Surrogate-model predictions for materials that may not exist.

Calculations on MoN12 (space group I-43m) with ML-r2SCANh yield an E_f of 0.26 eV/atom. Calculations on CaHgPdCl₄F₂ (space group C2/c) with ML-r2SCAN+U yield an E_f of -1.81 eV/atom. Calculations on BaHf₃As₄ (space group P6₃/mmc) with ML-DFT (r2SCAN) yield an E_f of -1.20 eV/atom. Calculations on TlV₄GaMoO₁₆ (space group P2/m) with ML-r2SCAN+U yield an E_f of -2.06 eV/atom.